Crystal & Symmetry & System & Functional & Remark & Result \\
\hline
Sr2SnO4 & P42/ncm & interstitial H & an ML model of the study of a defect (r2SCAN, against HSE06's band edges, with one trapped carrier's self-interaction removed) & further charges may be stable & defect formation energy E_f (E_F at midgap, most favorable chemical potentials) 0.41 eV \\
Gd4O4Se3 & Amm2 & - & ML-r²SCAN & - & r2SCAN-calculated ε_inf 7.60 \\
Pd4Au3In & I4/mmm & (118) surface & ML-PBEsol & - & surface energy γ 1.44 J/m² \\
Cu7Pt9 & Pm-3m, #221 & - & ML-LDA & - & modulus of elasticity in shear 83 GPa \\